Machine-learning estimates

Task: estimate the ML-DD-RSH-CAM result for Li on the Ba site (Li_Ba) in BaBi2O6 (P-31m, trigonal) (remark: further charges may be stable).
Answer: (-/0) defect level below the bottom of the conduction band 2.14 eV

Q: What does ML-hybrid DFT (HSE06) give for an interstitial H atom (H_i) in SnBaTe2 (R3m, rhombohedral) (remark: further charges may be stable)?
A: The (-/0) defect level below the bottom of the conduction band is 0.78 eV.

Q: What does ML-r2SCAN+rVV10 with HSE06 band edges give for P on the Se site (P_Se) in La4N2Se3 (C2/c, monoclinic) (remark: further charges may be stable)?
A: The (-/0) defect level below the bottom of the conduction band is 1.47 eV.

Q: What does ML-DD-RSH-CAM give for Li on the Cd site (Li_Cd) in CdZn4Te4S (Imm2, orthorhombic) (remark: further charges may be stable)?
A: The (-/0) defect level below the bottom of the conduction band is 2.09 eV.

Task: estimate the ML-r2SCAN with HSE06 band edges result for Nb on Zr's site in ZrGeO4 (I41/a) (remark: further charges may be stable).
Answer: (-/0) defect level below the bottom of the conduction band 0.41 eV

Q: What does ML-hybrid DFT (HSE06) give for vanadium on the Ga site in BaCa2GaO4F (P-1, triclinic) (remark: further charges may be stable)?
A: The (-/0) defect level below the bottom of the conduction band is 0.79 eV.

Task: estimate the ML-r2SCAN+rVV10 with HSE06 band edges result for an Ag-on-Ga antisite defect (Ag_Ga) in MgGa4Ag4Te7S2 (C2, monoclinic) (remark: further charges may be stable).
Answer: (-/0) defect level below the bottom of the conduction band 1.35 eV

Q: What does ML-r2SCAN with HSE06 band edges give for Li on the Hg site (Li_Hg) in AgCuHgSiS4 (I-4, tetragonal) (remark: further charges may be stable)?
A: The (-/0) defect level below the bottom of the conduction band is 1.37 eV.

Q: What does ML-DD-RSH-CAM give for B on the C site (B_C) in C6H8N4 (Pna21, orthorhombic) (remark: further charges may be stable)?
A: The (-/0) defect level below the bottom of the conduction band is 2.82 eV.

Task: estimate the ML-r2SCAN with HSE06 band edges result for Zr on Y's site in CaYAgTe3 (Cmcm) (remark: further charges may be stable).
Answer: (-/0) defect level below the bottom of the conduction band 0.03 eV

Q: What does ML-r2SCAN with HSE06 band edges give for Cl on the S site (Cl_S) in silver thiogallate (AgGaS2) (I-42d, tetragonal) (remark: further charges may be stable)?
A: The (-/0) defect level below the bottom of the conduction band is 0.12 eV.

Q: What does ML-DD-RSH-CAM give for S vacancy in AgMg2GaS4 (I-42m) (remark: further charges may be stable)?
A: The (-/0) defect level below the bottom of the conduction band is 0.44 eV.